Machine-learning estimates, not calculations

At the ML-predicted r²SCAN+rVV10 level, I4/m Hf5Te4(110) on Fm-3m Pb(111) shows a work of separation of 0.84 J/m². At the ML-predicted r²SCAN+rVV10 level, P3̄m1 samarium oxysulfide (011̄1) covered by P6₃/mmc ruthenium (0001) (remark: this method failed a lab check: work of separation) shows a work of separation of 1.63 J/m². According to ML-predicted r²SCAN+rVV10, P4₁32 Mo₃Al₂C (110) covered by P6̄m2 tungsten carbide (101̄1) has a work of separation of 4.26 J/m². At the ML-predicted r²SCAN+rVV10 level, I4/mmm Sr₂ZnN₂ (110) covered by I4₁/a calcium molybdate (101) shows a work of separation of 1.28 J/m². At the ML-predicted r²SCAN+rVV10 level, Pnma dicobalt silicide (101) covered by P6̄m2 molybdenum phosphide (0001) shows a work of separation of 5.38 J/m². According to ML-predicted r²SCAN+rVV10, Pm3̄m NdHg (100) covered by Pnma dicobalt silicide (001) has a work of separation of 3.29 J/m². At the ML-predicted r²SCAN+rVV10 level, I4/mmm protactinium (101) covered by P3̄m1 nickel ditelluride (0001) shows a work of separation of 2.37 J/m². According to ML-predicted r²SCAN+rVV10, P3̄m1 magnesium antimonide (0001) covered by P3̄m1 calcium magnesium nitride (0001) has a work of separation of 1.06 J/m². At the ML-predicted r²SCAN+rVV10 level, molybdenum (110) on a Si-terminated pentamolybdenum trisilicide (110) (W5Si3 structure) substrate (remark: this method has passed no lab check, and failed one on pairs that react) shows a work of separation of 4.17 J/m². At the ML-predicted r²SCAN+rVV10 level, P3̄m1 discandium carbide (0001) covered by I4/mcm copper dialuminide (101) shows a work of separation of 2.87 J/m². At the ML-predicted r²SCAN+rVV10 level, P3̄m1 zirconium diselenide (0001) covered by P6₃/mmc Pt₂B (0001) (remark: this method failed a lab check: work of separation) shows a work of separation of 0.94 J/m². At the ML-predicted r²SCAN+rVV10 level, Pm3̄m Sc₃InN (110) covered by I4/m Nb₅Te₄ (100) shows a work of separation of 1.08 J/m².